To the reader: each result here is what a machine-learned model estimates the named functional would give, not a calculation or measurement. Some random noise has been added.

Modelling substitutional gallium at the interface of Si (111) with an overlayer of Nb3Ge (A15) (remark: an idealized interface) with ML-r²SCAN, one finds that the interface segregation energy (lowest-energy interface site minus semiconductor bulk site) is -1.2 eV.
Applied to the As_Ge substitutional defect sitting between the VGe2 (CrSi2 type) film and the Ge (110) surface (remark: an idealized interface), ML-r²SCAN gives the dopant segregation energy as about -1.4 eV.
In this work, the dopant segregation energy (best interface site relative to the semiconductor interior, negative if the interface is preferred) for interstitial sulfur at the plane of contact between LaCu2 and Ge (110) (remark: an idealized interface) at the ML-r²SCAN level is -3.33 eV.
Modelling the Cr_i defect at an interface site in the a-Ga2O3/Si (100) stack (remark: an idealized interface; a learned potential made the glass) with ML-r²SCAN, one finds that the segregation energy per atom (most stable interface position minus a position inside the semiconductor) is -0.3 eV.
The ML-r²SCAN segregation energy (best interface site versus semiconductor bulk, negative values favour pile-up) for one arsenic atom in place of a host Si atom at an interface site in the a-Nb2O5/Si (100) stack (remark: an idealized interface; a learned potential made the glass) is -0.4 eV.
For a system consisting of a single tin atom replacing Si at an interface site in the a-Dy0.9Si0.1O1.55/SiGe (100) stack (remark: an idealized interface; a learned potential made the glass), the ML-r²SCAN interfacial dopant segregation energy is 0.0 eV.
Our ML-r²SCAN estimate of the bulk-to-interface transfer energy (dopant energy at the best interface site minus that in the semiconductor) for magnesium on the Si sublattice in the interfacial region of VSi2 (CrSi2 type)/Si (110) (remark: an idealized interface) is about -2.74 eV.
The ML-r²SCAN value of the segregation energy per dopant atom for the vanadium interstitial at the junction of Nb3Ir and Si (111) (remark: an idealized interface) is -2.4 eV.
